Estimates, from a fitted model

Columns: ML-estimated band gap [electronvolts]; ML-estimated Debye temperature Θ_D [kelvin]; ML-estimated coefficient of linear thermal expansion [ppm/°C]; ML-estimated bulk modulus K [GPa]
La0.9Sc0.1H3: 1.95 405 15 68
KHf2P3O12: 6.38 434 5.8 67
tetragonal Ca(BiO3)2 (space group P4_2/mnm, #136): 2.20 344 7.3 110
BiRhSe: 0.34 269 10 120
Br2O3 (dibromine trioxide): 3.00 188 42 17
Fe2WSe6: 0.83 204 14 38
monoclinic Cs3Al0.96Ga0.04Te3 (space group P2_1/c, #14): 2.72 111 29 12
triclinic Fe4As4.75P0.25O13 (space group P-1, #2): 2.25 342 12 58